Surrogate-model predictions

{"compound": "wurtzite GaN", "system": "interstitial O atom immediately neighbouring an empty N lattice site", "method": "ML-estimated HSE06", "remark": "shallow levels aren't counted", "position of the +1/-1 level above the VBM [eV]": 2.08}
{"compound": "β-Ga2O3", "system": "substitutional Be on the Ga site in the first coordination shell of a single Cl interstitial", "method": "ML-estimated HSE06", "remark": "shallow levels aren't counted", "position of the 0/-1 level above the VBM [eV]": 3.4}
{"compound": "α-Al2O3", "system": "Cl in place of one O atom next to Ni at an Al site", "method": "ML-predicted HSE06", "remark": "shallow levels aren't counted", "(+1/0) level measured from the valence band maximum [eV]": 1.7}
{"compound": "bixbyite In2O3", "system": "Cr interstitial immediately neighbouring the In_O substitutional defect", "method": "ML-HSE06", "remark": "shallow levels aren't counted", "location of ε(+5/+2) above the valence band edge [eV]": 1.13}
{"compound": "silicon", "system": "H_i defect and Co substituting for Si on neighbouring sites", "method": "ML-estimated HSE06", "remark": "shallow levels aren't counted", "thermodynamic +1/0 level above the valence band [eV]": 0.05}
{"compound": "wurtzite AlN", "system": "Sc atom occupying an Al site beside La at an Al site", "method": "estimated HSE06", "remark": "shallow levels aren't counted", "+2/+1 level relative to the VBM [eV]": 0.08}
{"compound": "hexagonal BN", "system": "nearest-neighbor pair of interstitial K and substitutional Ta on the B sublattice", "method": "ML-estimated HSE06", "remark": "shallow levels aren't counted", "0/-1 thermodynamic level (from VBM) [eV]": 3.79}
{"compound": "quartz-type GeO2", "system": "P occupying one Ge site directly beside In on the Ge sublattice", "method": "estimated HSE06", "remark": "shallow levels aren't counted", "+1/0 ionization level above the VBM [eV]": 0.68}
{"compound": "monoclinic HfO2", "system": "nearest-neighbour configuration of P on the O sublattice and the Br-on-O substitution", "method": "ML-predicted HSE06", "remark": "shallow levels aren't counted", "ε(+8/+6) above the valence band maximum [eV]": 0.91}
{"compound": "monoclinic ZrO2", "system": "Al on Zr's site next to W on Zr's site", "method": "ML-HSE06", "remark": "shallow levels aren't counted", "ε(-1/-2) − E_V [eV]": 4.97}
{"compound": "Hf0.5Zr0.5O2 in hafnia's polar orthorhombic form, with Hf and Zr in alternate (001) planes", "system": "Be on Zr's site next to Si on Hf's site", "method": "surrogate HSE06", "remark": "shallow levels aren't counted", "ε(+1/0) − E_V [eV]": 1.08}
{"compound": "α-quartz SiO2", "space_group": "P3221", "system": "Ga on the Si sublattice next to Li on the Si sublattice", "method": "surrogate HSE06", "remark": "shallow levels aren't counted", "transition level for -1/-2 relative to the VBM [eV]": 3.36}
{"compound": "zinc-blende SiC", "system": "complex of oxygen on the carbon site and a Cr_i interstitial", "method": "estimated HSE06", "remark": "shallow levels aren't counted", "+2/+1 level, VBM-referenced [eV]": 1.56}
{"compound": "zinc-blende InP", "space_group": "F-43m", "system": "fluorine in place of one phosphorus atom paired with an indium vacancy", "method": "estimated HSE06", "remark": "shallow levels aren't counted", "thermodynamic charge transition level (+1/0) from the valence band [eV]": 0.23}
{"compound": "beta-Si3N4", "space_group": "P63/m", "system": "B on Si's site next to Zr on Si's site", "method": "ML-predicted HSE06", "remark": "shallow levels aren't counted", "transition level above valence band (-1/-2) [eV]": 4.94}
{"compound": "wurtzite BeO", "system": "In_Be-V_Be complex", "method": "ML-HSE06", "remark": "shallow levels aren't counted", "transition level above valence band (0/-1) [eV]": 1.95}